Surrogate-model predictions

- alpha-aluminum oxide (R3̄c, No. 167), defect pair of a vacancy on the Al sublattice and a Co interstitial: surrogate HSE06 (remark: shallow levels aren't counted) (+/2+) defect level above the top of the valence band 1.02 eV
- HfO₂ (hafnia) (Pca2₁, No. 29), defect pair of a vacancy on the O sublattice and a K interstitial: estimated HSE06 (remark: shallow levels aren't counted) (-/0) defect level below the bottom of the conduction band 1.07 eV
- ZrO₂ (zirconium dioxide) (P2₁/c, No. 14), Co interstitial migration, monoclinic, q = +1: ML-estimated HSE06 migration barrier 2.78 eV
- alpha-quartz silicon dioxide, defect pair of a Hf atom occupying a Si lattice site and a P atom occupying an O lattice site: surrogate HSE06 (remark: shallow levels aren't counted) (+/2+) defect level above the top of the valence band 1.69 eV
- SiC (silicon carbide) (P6₃mc, No. 186), diffusion of Si-site O via Si vacancies, 4H, q = -2: surrogate HSE06 migration barrier 6.24 eV
- InGaZnO₄ (IGZO) (P2/m, No. 10), defect pair of a Fe atom occupying a Zn lattice site and a Fe interstitial, an ordered alloy: ML-predicted HSE06 E_bind for Fe_Zn (q = 0) + Feᵢ (q = 0) -> (Fe_Zn-Feᵢ) (q = 0) (energy cost of separating the pair) 0.4 eV
- ordered Hf₀.₅Zr₀.₅O₂ (Pc, No. 7), defect pair of an Ag atom occupying a Hf lattice site and a C atom occupying an O lattice site, an ordered alloy: surrogate HSE06 (remark: shallow levels aren't counted) (-/+) defect level above the top of the valence band 3.6 eV
- beta-gallium(III) oxide (C2/m, No. 12), defect pair of a Mo atom occupying a Ga lattice site and a N interstitial: ML-HSE06 E_bind for n-type limit, E_F = E_c (energy cost of separating the pair) 0.53 eV
- bixbyite scandia, defect pair of a Ca atom occupying a Sc lattice site and a N atom occupying an O lattice site: ML-predicted HSE06 E_bind for Ca_Sc (q = -1) + N_O (q = +4) -> (Ca_Sc-N_O) (q = +3) (energy cost of separating the pair) 1.48 eV
- wurtzite GaN (P63mc), O on N's site next to Ta on Ga's site: ML-predicted HSE06 (remark: shallow levels aren't counted) (+/2+) defect level below the bottom of the conduction band 1.01 eV
- diamond cubic Si (Fd-3m), Se on Si's site next to interstitial Cr: ML-predicted HSE06 E_bind for neutral defects (energy cost of separating the pair) 0.98 eV
- wurtzite AlN (P63mc), I on N's site next to interstitial N: ML-estimated HSE06 E_bind for I_N (q = 0) + Nᵢ (q = -3) -> (I_N-Nᵢ) (q = -3) (energy cost of separating the pair) 1.53 eV
- TiO2 (P42/mnm), Hf migration by the interstitial mechanism, rutile, charge +2: ML-estimated r2SCAN migration barrier 1.76 eV
- C (carbon) (Fd3̄m, No. 227), defect pair of a substitutional Sn atom and a substitutional Te atom: ML-estimated HSE06 (remark: shallow levels aren't counted) (+/2+) defect level above the top of the valence band 2.53 eV
- BN (boron nitride) (F4̄3m, No. 216), diffusion of B-site Ge via B vacancies, zinc-blende, q = -2: surrogate r2SCAN migration barrier 3.63 eV